Estimated by a model fitted to DFT

Crystal  Symmetry  Case  Functional  Remark  Result
sapphire (alumina)  -  Cr interstitial adjacent to O-site F  ML-estimated HSE06  shallow levels aren't counted  (1+/0) thermodynamic transition level below the conduction band edge 1.49 eV
gallium nitride  -  Ga-site Ta adjacent to N-site P  estimated HSE06  -  association energy (> 0 is attractive) for Fermi level at the valence band maximum -0.12 eV
4H-silicon carbide  P6₃mc  K interstitial adjacent to Si-site Se  surrogate HSE06  shallow levels aren't counted  (0/1-) thermodynamic transition level above the valence band edge 3.07 eV
monoclinic HfO2  P21/c  P on Hf's site next to Zr on Hf's site  ML-HSE06  shallow levels aren't counted  (1+/1-) thermodynamic transition level above the valence band edge 4.04 eV
monoclinic zirconia  -  O-site C adjacent to Zr-site As  ML-HSE06  shallow levels aren't counted  (7+/5+) thermodynamic transition level above the valence band edge 1.41 eV
silicon  -  Si self-interstitial adjacent to substitutional Mn  estimated HSE06  shallow levels aren't counted  (1+/1-) thermodynamic transition level above the valence band edge 0.93 eV
beta-Ga2O3  C2/m  Al on Ga's site next to N on O's site  ML-HSE06  -  association energy (> 0 is attractive) for Al_Ga[0] + N_O[2+] → (Al_Ga-N_O)[2+] -0.32 eV
CaF2  Fm-3m  Si on Ca's site next to interstitial Cl  ML-HSE06  -  association energy (> 0 is attractive) for Si_Ca[2+] + Clᵢ[1-] → (Si_Ca-Clᵢ)[1+] 2.47 eV
aluminum arsenide  -  O interstitial adjacent to the Al vacancy  ML-predicted HSE06  shallow levels aren't counted  (1+/0) thermodynamic transition level above the valence band edge 0.15 eV
Sc2O3  Ia-3  N migration by the interstitial mechanism, bixbyite, charge -1  estimated r²SCAN  -  migration barrier 1.55 eV
rutile (titanium dioxide)  -  H interstitial adjacent to Ti-site Zn  ML-predicted HSE06  -  association energy (> 0 is attractive) for Zn_Ti[2-] + Hᵢ[0] → (Zn_Ti-Hᵢ)[2-] 0.14 eV
CuAu-I ordered In₀.₅Ga₀.₅As  P4̄m2  Ga-site Sn adjacent to Ga-site Lu, an ordered alloy  estimated HSE06  -  association energy (> 0 is attractive) for neutral pair from neutral constituents -0.03 eV
aluminum nitride  -  Al vacancy adjacent to Al-site Fe  ML-estimated HSE06  shallow levels aren't counted  (2-/3-) thermodynamic transition level below the conduction band edge 2.71 eV
lanthanum oxide  P3̄m1  Se–vacancy pair moving on the O sublattice, hexagonal, charge state +2  surrogate HSE06  -  migration barrier 1.75 eV
α-quartz silica  P3₂21  C interstitial adjacent to O-site F  ML-predicted HSE06  shallow levels aren't counted  (2+/1+) thermodynamic transition level above the valence band edge 1.17 eV
ordered Hf₀.₅Zr₀.₅O₂  Pc  O vacancy adjacent to Hf-site W, an ordered alloy  ML-HSE06  -  association energy (> 0 is attractive) for neutral pair from neutral constituents 0.77 eV
cassiterite (tin dioxide)  -  Sn-site Sb adjacent to Sn-site C  ML-HSE06  shallow levels aren't counted  (2+/1+) thermodynamic transition level above the valence band edge 0.29 eV
BN  F-43m  Ag on B's site next to In on B's site  ML-predicted HSE06  shallow levels aren't counted  (1+/0) thermodynamic transition level below the conduction band edge 5.34 eV